Predictions of a model fitted to DFT for materials that may not exist.

Li1 Mn1 P1 [Pnma], (301) face by ML-r2SCAN meta-GGA -> surface energy 0.84 J/m2
Ti8InCu5Bi4Pt2 [Cm] by ML-r2SCAN meta-GGA -> plasma frequency 1.21 eV
Si19.7B8Al6.8Ge3.4O49.7N12.4 glass by ML-r2SCAN+rVV10 (remark: a learned potential made the glass) -> Young's modulus 85 GPa
Sm2FeBiO6 [P21/c] by ML-HSE06 hybrid DFT -> static dielectric constant 35.2
β-Al0.25In0.5Ga1.25O3/β-(AlxGa1−x)2O3 (x = 0.125) interface, strained to β-AlGaO3 (001) by an ML model of a dielectric-dependent hybrid+SOC (remark: this method failed a lab check) -> hole barrier from the first layer into the second 0.28 eV
Pt1 Ta5 W4 [P4/mmm] by ML-GGA-PBEsol -> bulk modulus 262 GPa
HgGeSiO5 [C2/c] by ML-r2SCAN meta-GGA -> formation energy -1.86 eV/atom
Ga6 Hf1 O18 Sr7 [R-3], nitrogen substitutional on oxygen (N_O) by ML-r2SCAN with HSE06 band edges (remark: further charges may be stable) -> transition level above valence band (+1/0) 1.33 eV
In-Te-O glass (cation ratio In:Te = 89:11) by ML-r2SCAN meta-GGA (remark: a learned potential made the glass) -> static dielectric constant 16.7
Cl3 I1 Rb4 [Cmmm] by ML-r2SCAN+rVV10 -> hole mass 3.3 m_e
N3 Ta1 Zn2 [P63mc] by ML-r2SCAN meta-GGA -> shear modulus 58 GPa
Na8 P18 Sc9 [C2/m], (11-1) face by ML-r2SCAN meta-GGA -> work function 3.71 eV
H solute in hcp Co at 850 K by ML-r2SCAN meta-GGA -> free energy of segregation to grain boundaries -0.16 eV
MgS/Si0.0625Ge0.84375Sn0.09375 interface, strained to Si0.71875Ge0.1875Sn0.09375 (001) by ML-HSE06+SOC (remark: this method failed a lab check) -> hole barrier from the first layer into the second -2.49 eV
bilayer CuInP2Se6 by ML-r2SCAN+rVV10 (remark: this method failed a lab check) -> work of separation 0.277 J/m²
interface between IrLu and HfO2 by ML-r2SCAN meta-GGA (remark: a learned potential made the glass; this method failed a lab check) -> effective work function 3.56 eV
Ge37.5O37.5N25 glass by ML-r2SCAN meta-GGA (remark: a learned potential made the glass) -> formation energy -1.42 eV/atom
trigonal La2O2Se(0001) on palmierite-type Ba3P2O8(0001) by ML-r2SCAN+rVV10 with HSE06 band edges -> valence offset (film less substrate) 2.29 eV
Ga1 Sc3 Te6 [Cmc21], interstitial chlorine atom (Cl_i), in the growth environment that most promotes this defect by ML-r2SCAN+rVV10 with HSE06 band edges (remark: further charges may be stable) -> formation energy with Fermi level in mid gap 1.76 eV
Cd1 Pr2 Ru3 Sn1 [P31m], (0001) face by ML-RPBE -> adsorption energy of N by RPBE -0.66 eV
Ga1 In3 P4 [P-43m], neutral indium monovacancy (V_In), indium-rich environment by ML-r2SCAN meta-GGA -> formation energy 4.51 eV
O in Pd at 600 K by ML-r2SCAN meta-GGA -> free energy of segregation to grain boundaries -0.55 eV
LaPt4Ga2 [Cmmm], (010) surface by ML-GGA-PBEsol -> surface energy 1.35 J/m2
MgS1−xSex (x = 0.5625)/In0.1875Al0.125Ga0.6875As0.8125P0.1875 interface, strained to Al0.375Ga0.625P (001) by ML-HSE06+SOC (remark: this method failed a lab check) -> hole barrier from the first layer into the second -1.95 eV
Bi1 In1 S4 Tl2 [R-3m] by ML-r2SCAN meta-GGA -> electronic permittivity 10.5
lithium orthotantalate (Li3TaO4) [C2/c], zinc substitutional on tantalum (Zn_Ta) by ML-DD-RSH-CAM (remark: further charges may be stable) -> transition level above valence band (0/-1) 2.67 eV
Au2 Mg1 S2 [I41/a], neutral magnesium monovacancy (V_Mg), magnesium-rich environment by ML-r2SCAN+rVV10 -> formation energy 4.98 eV
ZrB12/BeTe(001) by ML-r2SCAN meta-GGA -> interface energy 1.45 J/m²
Cl3 H14 N2 Na1 O8 Se6 [P-1] by ML-r2SCAN+rVV10 -> mean electron effective mass 2.40 m_e
KNaAgSb [P21/m] by ML-r2SCAN+rVV10 -> formation energy -0.44 eV/atom
Cr [P63/mmc], dilute Ba solute by ML-r2SCAN meta-GGA -> heat of solution from its element 6.55 eV
Cu2 Ga1 Sr5 [Cm] by ML-r2SCAN meta-GGA -> shear modulus 9.8 GPa